According to ML-DFT (r2SCAN), the GdCuF5(310) surface (Immm) has a tensile surface stress averaged over directions of 0.86 N/m.
According to ML-r2SCAN+rVV10, Ga2NaKBr8 (R-3) has a predicted least direct gap of 4.15 eV.